Surrogate-model predictions

{"compound": "Nb₃Te₄ (101̄0) [P6₃/m]/Pd₄S (110) [P4̄2₁c]", "method": "ML-r2SCAN+rVV10", "W_sep [J/m^2]": 2.07}
{"compound": "P63/mmc NiSb(0001) on Pm-3m LaCd(110)", "method": "ML-r2SCAN+rVV10", "W_sep [J/m^2]": 2.83}
{"compound": "MgTa₂O₆ (100) [P4₂/mnm]/Ca₃SnO (100) [Pm3̄m]", "method": "ML-r2SCAN+rVV10", "W_sep [J/m^2]": 1.05}
{"compound": "CoAl(110) on RuB2(210) (ruthenium diboride structure)", "method": "ML-r2SCAN+rVV10", "remark": "this method has passed no lab check, and failed one on pairs that react", "W_sep [J/m^2]": 3.7}
{"compound": "InAs (110) [F4̄3m]/SnS (100) [Pnma]", "method": "ML-r2SCAN+rVV10", "W_sep [J/m^2]": 0.35}
{"compound": "NdTe (100) [Fm3̄m]/HfB₁₂ (111) [Fm3̄m]", "method": "ML-r2SCAN+rVV10", "W_sep [J/m^2]": 2.28}
{"compound": "ZrIr₃ (100) [Pm3̄m]/RbF (100) [Fm3̄m]", "method": "ML-r2SCAN+rVV10", "remark": "this method failed a lab check: work of separation", "W_sep [J/m^2]": 1.08}
{"compound": "MgB₂ (101̄1) (aluminium diboride type)/La (001) interface", "method": "ML-r2SCAN+rVV10", "remark": "this method has passed no lab check, and failed one on pairs that react", "W_sep [J/m^2]": 2.34}
{"compound": "CoS₂ (100) [Pa3̄]/VRh₃ (100) [Pm3̄m]", "method": "ML-r2SCAN+rVV10", "W_sep [J/m^2]": 2.98}
{"compound": "Re (101̄0) [P6₃/mmc]/ZnO (112̄0) [P6₃mc]", "method": "ML-r2SCAN+rVV10", "remark": "this method failed a lab check: work of separation", "W_sep [J/m^2]": 2.3}
{"compound": "HfRu (110) [Pm3̄m]/ZrRu (100) [Pm3̄m]", "method": "ML-r2SCAN+rVV10", "W_sep [J/m^2]": 4.66}
{"compound": "P63/mmc Pr(0001) on P63/mcm Ti5Si3(0001)", "method": "ML-r2SCAN+rVV10", "W_sep [J/m^2]": 2.66}
{"compound": "SrHfO₃ (001) (orthorhombic perovskite type)/CoAl (110) interface", "method": "ML-r2SCAN+rVV10", "remark": "this method failed a lab check: a work of adhesion's change between two substrates", "W_sep [J/m^2]": 1.43}
{"compound": "PtCoO₂ (011̄2) [R3̄m]/Ni₃Se₂ (101̄1) [R32]", "method": "ML-r2SCAN+rVV10", "W_sep [J/m^2]": 1.55}
{"compound": "Pd (111) [Fm3̄m]/As (0001) [R3̄m]", "method": "ML-r2SCAN+rVV10", "W_sep [J/m^2]": 2.13}
{"compound": "Ba₂HfS₄ (001) [I4/mmm]/BAs (110) [F4̄3m]", "method": "ML-r2SCAN+rVV10", "W_sep [J/m^2]": 0.7}
{"compound": "Fm-3m Ag(111) on P63/mmc SrCuAs(11-20)", "method": "ML-r2SCAN+rVV10", "remark": "this method failed a lab check: work of separation", "W_sep [J/m^2]": 1.4}
{"compound": "Pnnm CrB4(101) on Pm-3m TmAu(100)", "method": "ML-r2SCAN+rVV10", "W_sep [J/m^2]": 3.36}
{"compound": "InGaAs₂ (100) [P4̄m2] [zincblende (110)]/Ag₂O (110) [Pn3̄m]", "method": "ML-r2SCAN+rVV10", "W_sep [J/m^2]": 1.42}
{"compound": "Pmc21 InGaN2(100) [wurtzite (11-20)] on Pnnm In4Se3(100)", "method": "ML-r2SCAN+rVV10", "W_sep [J/m^2]": 1.53}
{"compound": "Mg (0001) [P6₃/mmc]/BP (100) [F4̄3m]", "method": "ML-r2SCAN+rVV10", "remark": "this method failed a lab check: work of separation", "W_sep [J/m^2]": 2.02}
{"compound": "P-3m1 SiTe2(01-11) on Pm-3m MgAu(100)", "method": "ML-r2SCAN+rVV10", "W_sep [J/m^2]": 1.4}
{"compound": "ThRh₃ (100) [Pm3̄m]/Zr₃Te (100) [I4̄]", "method": "ML-r2SCAN+rVV10", "W_sep [J/m^2]": 4.67}
{"compound": "Cr (110) [Im3̄m]/TiRu (100) [Pm3̄m]", "method": "ML-r2SCAN+rVV10", "W_sep [J/m^2]": 4.73}